Estimated by a model fitted to DFT

ML-r2SCAN+rVV10 predicts that triclinic Ca2V2O7(001) with a fcc Pt(100) overlayer (remark: this method failed a lab check: work of separation) has a work of separation of 1.01 J/m².